# Values estimated by a neural network

CoLi2O4Rb2 (P-1, triclinic) by ML-r²SCAN+U → valence-band separation Ev1 − Ev2 0.015 eV
CsNaS3Ti (Cmcm, orthorhombic) by ML-r²SCAN+rVV10 → valence-band separation Ev1 − Ev2 0.050 eV
Ge3Pb3S12Tb2 (Pmc2_1, orthorhombic) by ML-r²SCAN → valence-band separation Ev1 − Ev2 0.001 eV
KScTeSe (R3m) by ML-r²SCAN+rVV10 → valence-band separation Ev1 − Ev2 0.000 eV
Al2S3Te3Tl6 (P2_1/m, monoclinic) by ML-r²SCAN → valence-band separation Ev1 − Ev2 0.117 eV
C10H18Al2La2O12 (C2, monoclinic) by ML-r²SCAN+rVV10 → valence-band separation Ev1 − Ev2 0.023 eV
Br3I21O8Sb8 (C2, monoclinic) by ML-r²SCAN+rVV10 → valence-band separation Ev1 − Ev2 0.019 eV
Cd3(PO4)2 (P21/c) by ML-r²SCAN → valence-band separation Ev1 − Ev2 0.017 eV
Mg10Ti2Te3O20 (P1) by ML-r²SCAN → valence-band separation Ev1 − Ev2 0.177 eV
AtGaGeO10Sr3 (P1, triclinic) by ML-r²SCAN → valence-band separation Ev1 − Ev2 0.111 eV
VHF6 (P-1) by ML-r²SCAN+rVV10 → valence-band separation Ev1 − Ev2 0.065 eV
F4FrIn2K (P2/m, monoclinic) by ML-r²SCAN+rVV10 → valence-band separation Ev1 − Ev2 1.089 eV
Sr2Np2InCo3F16 (Cc) by ML-r²SCAN → valence-band separation Ev1 − Ev2 0.003 eV
BeNa2S3Sb (P2_1/c, monoclinic) by ML-r²SCAN → valence-band separation Ev1 − Ev2 0.002 eV
Bi5NaSe8 (F-43m, cubic) by ML-r²SCAN+rVV10 → valence-band separation Ev1 − Ev2 0.000 eV
La3Dy13O24 (P1) by ML-r²SCAN → valence-band separation Ev1 − Ev2 0.005 eV
BaF5Ga (P2_12_12_1, orthorhombic) by ML-r²SCAN → valence-band separation Ev1 − Ev2 0.000 eV
F5KPu (P2_1/c, monoclinic) by ML-r²SCAN → valence-band separation Ev1 − Ev2 0.002 eV
Rb2Sc2PdO6 (C2/m) by ML-r²SCAN → valence-band separation Ev1 − Ev2 0.075 eV
O24P5Rh6V (P-6m2, hexagonal) by ML-r²SCAN → valence-band separation Ev1 − Ev2 0.006 eV
Ba3SrY2Sb2O12 (R3) by ML-r²SCAN → valence-band separation Ev1 − Ev2 0.004 eV
Cl4Rb2Sr (Pbam, orthorhombic) by ML-r²SCAN+rVV10 → valence-band separation Ev1 − Ev2 0.001 eV
CaO3Pt (P6_3mc, hexagonal) by ML-r²SCAN → valence-band separation Ev1 − Ev2 0.029 eV
AgBaBiCa (I4mm, tetragonal) by ML-r²SCAN+rVV10 → valence-band separation Ev1 − Ev2 1.063 eV
As2CaCsIn3Te4 (P-4m2, tetragonal) by ML-r²SCAN+rVV10 → valence-band separation Ev1 − Ev2 0.005 eV
Rb2CdSnBr6 (R-3) by ML-r²SCAN+rVV10 → valence-band separation Ev1 − Ev2 1.366 eV
PtC10S2H10Br2 (P-1, triclinic) by ML-r²SCAN+rVV10 → valence-band separation Ev1 − Ev2 0.256 eV
Cl2ITl3 (P-3m1, trigonal) by ML-r²SCAN+rVV10 → valence-band separation Ev1 − Ev2 0.603 eV
Cl8CoLi5 (Cmmm, orthorhombic) by ML-r²SCAN+U → valence-band separation Ev1 − Ev2 0.009 eV
CuYTe2 (Pna21) by ML-r²SCAN → valence-band separation Ev1 − Ev2 0.004 eV
F10H10Se28 (P-1, triclinic) by ML-r²SCAN+rVV10 → valence-band separation Ev1 − Ev2 0.127 eV
NaGdCrMoO8 (I-4) by ML-r²SCAN → valence-band separation Ev1 − Ev2 0.011 eV